# Approximate values from a learned model for real and hypothetical materials

formula; space group; method; m_pol (holes) [mₑ]
trigonal Ca3Al2WO9; P-3m1, no. 164; ML-DFT (r2SCAN); 3.7